Estimates, from a fitted model

Columns: ML-estimated E_g [eV]; ML-estimated elastic modulus [gigapascals]; ML-estimated Debye temperature [K]
CeO9Pb3Rb2: 2.1, 93, 274
GaInO4Tl2: 2.8, 74, 236
Eu(AlS2)2: 3.0, 62, 303
NaPS10Ta2: 2.0, 29.8, 204
Cu3Sb0.3Ge0.7S4: 1.3, 78, 316
Cu3S2Se2Ta (Cmm2): 2.5, 61, 243
B3CdNaO6: 4.0, 70, 409
KTi1.9Ga0.1F7: 5.6, 75, 400
Zn0.7Cu0.3I2O6: 2.5, 50, 250
CaNO2Sb: 2.8, 80, 327
CrCsO6Ta: 2.3, 53, 251
Ag3S4V: 1.3, 26.8, 178
CsZr0.3W1.7O6: 3.5, 92, 283
Sr3Sb0.8As0.2N: 1.1, 92, 295
LuN66: 7.0, 4.77, 109
Na4Y2SI2O3: 4.1, 59, 273